A fitted model's guesses for possibly hypothetical materials (not calculations):

Within ML-r²SCAN+rVV10, Pn3̄m SiC₂N₄(110) on a P2₁/c HfO₂(101̄) substrate (remark: this method failed a lab check) is found to have a work of separation of 0.96 J/m².

Within ML-r²SCAN+rVV10, Fm3̄m RbCl(100) on a Fm3̄m Cu(100) substrate, lattice match 3 (remark: this method failed a lab check) is found to have a work of separation of 0.51 J/m².

Within ML-r²SCAN+rVV10, Imma Zn₂SnO₄(010) [spinel (110)] on a R3̄m KYS₂(101̄4) substrate (remark: this method failed a lab check) is found to have a work of separation of 1.51 J/m².

Within ML-r²SCAN+rVV10, P6̄m2 ZrTe(101̄1) on a Pbam Ca₂SnO₄(101) substrate (remark: this method failed a lab check) is found to have a work of separation of 2.03 J/m².

I4/mmm La₂BiO₂(103) on a Pa3̄ PtP₂(110) substrate was studied in ML-r²SCAN+rVV10 (remark: this method failed a lab check), where its work of separation equals 1.33 J/m².

Within ML-r²SCAN+rVV10, Fm-3m NiSi2(111) on P63/mmc K3As(0001) (remark: this method failed a lab check) is found to have a work of separation of 0.69 J/m².

Within ML-r²SCAN+rVV10, Pm3̄m RuAl(100) on an I4₁/amd ZrSiO₄(100) substrate (remark: this method failed a lab check) is found to have a work of separation of 1.65 J/m².

Within ML-r²SCAN+rVV10, Pbcm CaNb₂O₄(100) on a R3̄m Sr₂NI(101̄4) substrate (remark: this method failed a lab check) is found to have a work of separation of 0.90 J/m².

Cmcm Ta₃N₅(110) on a Cmcm Ta₃N₅(001) substrate was studied in ML-r²SCAN+rVV10 (remark: this method failed a lab check), where its work of separation equals 2.32 J/m².

Pnma GeSe(001) on a R3̄ CaPdF₆(011̄2) substrate was studied in ML-r²SCAN+rVV10 (remark: this method failed a lab check), where its work of separation equals 0.72 J/m².

Pm3̄m AuZn(100) on a P4/mmm MnPt(001) substrate, lattice match 2 was studied in ML-r²SCAN+rVV10 (remark: this method failed a lab check), where its work of separation equals 3.51 J/m².

Fm3̄m K₂O(111) on an Immm RbO(001) substrate was studied in ML-r²SCAN+rVV10 (remark: this method failed a lab check), where its work of separation equals 0.38 J/m².

Within ML-r²SCAN+rVV10, P6₃/mmc Mo₂GaC(0001) on a Pm3̄n Nb₃Te(110) substrate (remark: this method failed a lab check) is found to have a work of separation of 4.87 J/m².

Within ML-r²SCAN+rVV10, Ia3̄ Lu₂O₃(100) on a P3₂21 SiO₂(101̄1) substrate, lattice match 2 (remark: this method failed a lab check) is found to have a work of separation of 2.80 J/m².

Within ML-r²SCAN+rVV10, P2₁/c NdPO₄(010) on a P4₂/nmc HfO₂(100) substrate (remark: this method failed a lab check) is found to have a work of separation of 1.32 J/m².

Within ML-r²SCAN+rVV10, P6₃/mmc Cd(0001) on a R3̄c Al₂O₃(011̄2) substrate (remark: this method failed a lab check) is found to have a work of separation of 0.63 J/m².

Within ML-r²SCAN+rVV10, Fm3̄m NaI(100) on a R3̄m Sb₂Te₃(0001) substrate, lattice match 2 (remark: this method failed a lab check) is found to have a work of separation of 0.22 J/m².

Within ML-r²SCAN+rVV10, P2₁/m Pt₆Si₅(001) on an I4₁/a SrMoO₄(001) substrate (remark: this method failed a lab check) is found to have a work of separation of 1.07 J/m².

Cmcm HfGe₂(021) on a P4₂/nmc ZrO₂(100) substrate was studied in ML-r²SCAN+rVV10 (remark: this method failed a lab check), where its work of separation equals 1.11 J/m².

P4/mmm MnGa(001) on an I4₁md CrAs(001) substrate was studied in ML-r²SCAN+rVV10 (remark: this method failed a lab check), where its work of separation equals 3.89 J/m².

Within ML-r²SCAN+rVV10, F-43m BeS(110) on C2/c Bi2Se3O10(100), fit 2 (remark: this method failed a lab check) is found to have a work of separation of 0.53 J/m².

Within ML-r²SCAN+rVV10, Pnma GeS(001) on a Cmc2₁ Zn₂PN₃(100) substrate (remark: this method failed a lab check) is found to have a work of separation of 0.72 J/m².

P6₃/mmc C(0001) on a P6₃/mmc InGaO₃(101̄2) substrate was studied in ML-r²SCAN+rVV10 (remark: this method failed a lab check), where its work of separation equals 0.29 J/m².

P2/c ZnWO₄(111) on a P4̄m2 AlInP₂(001) [zincblende (100)] substrate, lattice match 3 was studied in ML-r²SCAN+rVV10 (remark: this method failed a lab check), where its work of separation equals 0.71 J/m².